Learned estimates of DFT results for known or invented materials:

## ZnTe/CdS0.5Te0.5 on Zn0.375Cd0.625Se(001)
ML-HSE06+SOC results
remark: this method failed a lab check
CBO (CdS₀.₅Te₀.₅ − ZnTe): -1.17 eV

## Si0.53125Ge0.46875/In0.4375Ga0.5625P on InP(001)
ML-HSE06+SOC results
remark: this method failed a lab check
CBO (In₀.₄₃₇₅Ga₀.₅₆₂₅P − Si₀.₅₃₁₂₅Ge₀.₄₆₈₇₅): 0.47 eV

## Ga₀.₁₈₇₅In₀.₈₁₂₅As/In₀.₃₇₅Ga₀.₆₂₅As₀.₀₆₂₅P₀.₉₃₇₅ heterojunction grown on Zn₀.₂₅Cd₀.₇₅Se(001)
ML-HSE06+SOC results
remark: this method failed a lab check
CBO (In₀.₃₇₅Ga₀.₆₂₅As₀.₀₆₂₅P₀.₉₃₇₅ − In₀.₈₁₂₅Ga₀.₁₈₇₅As): 0.58 eV

## Mg₀.₆₂₅Zn₀.₃₇₅S/Al₀.₉₃₇₅In₀.₀₆₂₅As heterojunction grown on GaSb(110)
ML-HSE06+SOC results
remark: this method failed a lab check
CBO (In₀.₀₆₂₅Al₀.₉₃₇₅As − Zn₀.₃₇₅Mg₀.₆₂₅S): 0.12 eV

## CdS0.125Se0.875/Hg0.125Cd0.875S on ZnTe(001)
ML-HSE06+SOC results
remark: this method failed a lab check
CBO (Hg₀.₁₂₅Cd₀.₈₇₅S − CdS₀.₁₂₅Se₀.₈₇₅): -0.04 eV

## GaAs0.3125P0.6875/In0.25Al0.75As0.5625P0.4375 on In0.6875Al0.3125P(001)
ML-HSE06+SOC results
remark: this method failed a lab check
CBO (In₀.₂₅Al₀.₇₅As₀.₅₆₂₅P₀.₄₃₇₅ − GaAs₀.₃₁₂₅P₀.₆₈₇₅): 0.06 eV

## GaAs/GaP heterojunction grown on In₀.₁₈₇₅Ga₀.₈₁₂₅P(110)
ML-HSE06+SOC results
remark: this method failed a lab check
CBO (GaP − GaAs): 0.16 eV

## MgTe₀.₅₆₂₅S₀.₄₃₇₅/In₀.₂₅Ga₀.₇₅As₀.₅₆₂₅Sb₀.₄₃₇₅ heterojunction grown on In₀.₈₇₅Al₀.₁₂₅As(001)
ML-HSE06+SOC results
remark: this method failed a lab check
CBO (In₀.₂₅Ga₀.₇₅As₀.₅₆₂₅Sb₀.₄₃₇₅ − MgS₀.₄₃₇₅Te₀.₅₆₂₅): -1.10 eV